Surrogate-model predictions

Q: What does ML-predicted r2SCAN+rVV10 give for Fm-3m AcH2(110) on C2/m Ni3Sn4(001)?
A: The W_sep is 1.55 J/m^2.

Task: estimate the ML-predicted r2SCAN+rVV10 result for an orthorhombic PtO2(010)/orthorhombic SrSnO3(001) junction.
Answer: W_sep 3.02 J/m^2

Task: estimate the ML-predicted r2SCAN+rVV10 result for a chalcopyrite CuBS2(103)/cubic SiC2N4(100) junction.
Answer: W_sep 0.75 J/m^2

Q: What does ML-predicted r2SCAN+rVV10 give for Cmcm Y3Ge4(001) on P63/mmc Tc(10-10)?
A: The W_sep is 3.14 J/m^2.

Q: What does ML-predicted r2SCAN+rVV10 give for P21/c Pt5Se4(001) on Fd-3m SrPd2(111)?
A: The W_sep is 1.8 J/m^2.

Q: What does ML-predicted r2SCAN+rVV10 give for a tetragonal Nb3B2(110)/hexagonal Zr5Si3(10-10) junction?
A: The W_sep is 4.97 J/m^2.

Task: estimate the ML-predicted r2SCAN+rVV10 result for P42/ncm AuBr(001) on P4mm BaTiO3(110).
Answer: W_sep 0.28 J/m^2

Task: estimate the ML-predicted r2SCAN+rVV10 result for the Sr-ended orthorhombic perovskite-structured SrHfO3(101)/Pd(111) interface (remark: this method failed a lab check: a work of adhesion's change between two substrates).
Answer: W_sep 1.16 J/m^2

Q: What does ML-predicted r2SCAN+rVV10 give for a hexagonal close-packed Lu(10-11)/trirutile-type MgTa2O6(100) junction (remark: this method failed a lab check: work of separation)?
A: The W_sep is 2.37 J/m^2.

Q: What does ML-predicted r2SCAN+rVV10 give for an orthorhombic perovskite SrNbO3(100)/orthorhombic Sc2Se3(001) junction (remark: this method failed a lab check: work of separation)?
A: The W_sep is 1.68 J/m^2.

Task: estimate the ML-predicted r2SCAN+rVV10 result for a hexagonal NbN(10-10)/tetragonal CdAs2(100) junction (remark: this method failed a lab check: work of separation).
Answer: W_sep 0.68 J/m^2

Q: What does ML-predicted r2SCAN+rVV10 give for P63mc GaN(10-10) on R-3 MgPdF6(01-12)?
A: The W_sep is 1.16 J/m^2.